Mn in Al at 800 K was studied in ML-DFT-r2SCAN, where its Gibbs energy of GB segregation equals -0.1 eV.
SnNaF₃ in P2₁/c was studied in ML-r2SCAN+rVV10, where its electron effective mass equals 1.0 m₀.
amorphous Si₀.₆₄Al₀.₂₄Mg₀.₁₂O₁.₇₆ was studied in ML-DFT-r2SCAN (remark: a learned potential made the glass), where its energy of formation (E_form) equals -3.0 eV per atom.
Within ML-r2SCAN+rVV10, P63/mmc Pt2Si3(10-10) on P63/mmc MnTe(10-12) (remark: this method failed a lab check) is found to have a W_sep of 1.1 J m-2.
Within ML-r2SCAN+rVV10 with HSE06 band edges, a missing Se atom (v_Se) in TiSrBaSe₄ in P2₁/m (remark: further charges may be stable) is found to have a (+/0) charge transition level above the VBM of 2.2 eV.
amorphous Hf₀.₆Te₀.₂₃Zr₀.₁₇O₂ was studied in ML-DFT-r2SCAN (remark: a learned potential made the glass), where its dielectric constant κ (static) equals 19.
Within ML-DFT-r2SCAN, PdGe on AlN(000-1) is found to have an energy per unit interface area of 2.0 J m-2.
A neutral missing Pd atom (v_Pd) in Al₂InPd₅ in Pbam (palladium chemical potential at its upper limit) was studied in ML-DFT-r2SCAN, where its defect formation energy equals 1.4 eV.
TiPuCu₄Gd₄La₄O₂₀ in P1̄ was studied in ML-r2SCAN+U, where its predicted band gap E_g equals 1.3 eV.
Within ML-DFT-r2SCAN, nitrogen in iridium at 800 K is found to have a Gibbs energy of GB segregation of -1.1 eV.
Within ML-DFT-r2SCAN, NaFeAs2O7 in P21/c is found to have an average linear thermal expansion coefficient at room temperature of 11 ppm/K.
A neutral missing vanadium atom (Va_V) in VZr₂Ba₃O₉ in C2/m (vanadium chemical potential at its upper limit) was studied in ML-r2SCAN+U, where its defect formation energy equals 8.2 eV.
Within ML-r2SCAN+rVV10, amorphous Hf80Sr20 oxide (remark: a learned potential made the glass) is found to have a Young's modulus of 121 GPa.
Within ML-r2SCAN+rVV10, amorphous Zn₀.₆₅Zr₀.₁₉Sn₀.₁₆O₁.₃₅ (remark: a learned potential made the glass) is found to have a formation energy relative to the pure elements of -2.1 eV per atom.
the Ge(110)/LaSe interface was studied in ML-DFT-r2SCAN, where its energy per unit interface area equals 0.6 J m-2.
Within ML-DFT-r2SCAN, the Ge(001)/YNi interface is found to have an energy per unit interface area of -1.2 J m-2.